Estimated by a model fitted to DFT

Crystal; Symmetry; System; Method; Result
monoclinic O₂Zr; P2₁/c, No. 14; defect pair of Ti at the Zr position and interstitial vanadium; estimated DFT-HSE06; binding energy (positive if they attract) (Ti_Zr(-1) + vanadium_i(-1) → Ti_Zr–vanadium_i(-2)) 0.42 eV
c-BN; -; defect pair of La at the B position and interstitial vanadium; surrogate DFT-HSE06; binding energy (positive if they attract) (La_B(0) + vanadium_i(+2) → La_B–vanadium_i(+2)) 0.95 eV
C; Fd-3m; F on C's site next to Ge on C's site; ML-predicted DFT-HSE06; binding energy (positive if they attract) (between neutral defects) 2.65 eV
wurtzite OZn; -; Li–P defect pair (LiZn–PO); estimated DFT-HSE06; binding energy (positive if they attract) (Fermi level at the valence band's top) 4.21 eV